These notes report only estimates from a machine-learned model of what the named methods would give, not calculations or measurements. Some random noise has been added.

With the ML-r²SCAN functional, the segregation energy (dopant energy at the best interface site minus that inside the semiconductor) for the In_Ge substitutional defect at the interface of Ge(111) with an overlayer of ScPd3 (remark: an idealized interface) works out to -1.2 eV.
With ML-HSE, the pairing energy (neutral pair from neutral constituents, isolated defects minus complex) for the Ru-vacancy pair (Ru_Sr–V_Ti) in tetragonal strontium titanium trioxide is 4.32 eV.
Our ML-HSE estimate of the pair binding energy (neutral pair from neutral constituents, positive = bound) for As on N's site next to interstitial Mo in wurtzite GaN (P63mc) is 1.1 eV.
Turning to a defect pair of S replacing O and Si replacing Hf in m-hafnium(IV) oxide, the ML-HSE binding energy (neutral defects, positive = bound) amounts to 2.34 eV.
ML-r²SCAN predicts the segregation energy (energy change on moving the dopant from inside the semiconductor to its most stable interface site) for tellurium at a site normally held by Si at the La/Si(110) interface (remark: an idealized interface) to be -3.5 eV.
The predicted Eb (energy released on pairing) for neutral pair from neutral constituents for Co on Al's site next to interstitial Pd in theta-Al2O3 (C2/m), using ML-HSE, is 1.5 eV.
Modelling the Nb_i defect trapped by a vacancy decorated with two Se on adjacent substitutional sites in α-germanium with ML-HSE, one finds that the attachment energy (one extra neutral interstitial joining a neutral cluster, positive if bound) is 2.0 eV.
The ML-r²SCAN value of the relaxed separation work (lower of the values for leaving the impurity on the film or on the substrate) for the Os(0001)/C-ended WC(0001) boundary decorated with titanium at 0.31 monolayer coverage (remark: not checked against measurements) is about 2.3 J/m².
The Eb for neutral pair from neutral constituents (positive if bound) for F on As's site next to F on As's site in cubic BAs (F-43m), according to ML-HSE, is 1.2 eV.
The ML-HSE prediction for the pair binding energy (neutral defects, energy released on pairing) of a substitutional carbon atom next to a substitutional aluminum atom in diamond-cubic germanium is about 0.7 eV.
ML-r²SCAN puts the relaxed work of separation (impurity left on the energetically preferred surface) for the V(110)-on-TeO2(101) interface carrying 12.8 atoms of boron per square nanometre (remark: not checked against measurements) at 3.1 J/m².
With the ML-HSE functional, the binding energy (positive if they attract) (between neutral defects) for the complex formed by a Ti interstitial defect and a Na interstitial defect (Ti_i–Na_i) in α-germanium works out to about 0.8 eV.
